Surrogate-model predictions

ML-estimated HSE06 run on ceria (CeO2), interstitial Cr next to interstitial Mn finished: association energy for Cr_i(+2) + Mn_i(+2) → Cr_i–Mn_i(+4) = 0.1 eV
ML-predicted HSE06 run on alpha-Al2O3, extra O atom between lattice sites paired with P occupying one O site at nearest-neighbour distance finished: binding energy (positive if they attract) (Fermi level at the conduction band's bottom) = -0.08 eV
surrogate HSE06 run on monoclinic HfO2 [P21/c], Li_Hf-O_Hf complex (remark: shallow levels aren't counted) finished: location of ε(-4/-5) above the valence band edge = 4.02 eV
ML-estimated HSE06 run on rock-salt MgO, F_O-O_i complex finished: binding energy for E_F pinned at the valence band's top = -0.61 eV